{"compound": "LuRhZr", "space_group": "Pnma", "method": "ML-r²SCAN", "shear modulus [GPa]": 30.0}
{"compound": "amorphous Mg-Al-Zn-P-O (cation ratio Mg:Al:Zn:P = 33:31:25:11)", "method": "ML-r2SCAN with HSE06's shift", "remark": "a learned potential made the glass; this method failed a lab check", "estimated Tauc gap [eV]": 4.23}
{"compound": "amorphous aluminum-silicon-arsenic-selenium (8 at.% Al, 10 at.% Si, 52 at.% As and 30 at.% Se)", "method": "ML-HSE", "remark": "a learned potential made the glass", "estimated gap without tail states [eV]": 2.04}
{"compound": "trigonal BaMg₂As₂(0001)/hexagonal Cr₂AlC(0001) junction", "method": "ML-r2SCAN+rVV10", "remark": "this method failed a lab check", "work of separation [J/m²]": 2.37}
{"compound": "CuZn(110)/Sn-terminated SrSnO₃(010) interface", "method": "ML-r2SCAN+rVV10", "remark": "this method failed a lab check", "work of separation [J/m²]": 1.51}
{"compound": "amorphous Zr57Hf23Al20 oxide", "method": "ML-r²SCAN", "remark": "a learned potential made the glass", "static dielectric constant": 20.0}
{"compound": "Th4SnC3", "space_group": "P63/mmc", "method": "ML-GGA-PBEsol", "shear modulus [GPa]": 56}
{"compound": "TiAl(101)/CuAlO₂(011̄2) interface", "method": "ML-r2SCAN+rVV10", "remark": "this method failed a lab check", "work of separation [J/m²]": 1.85}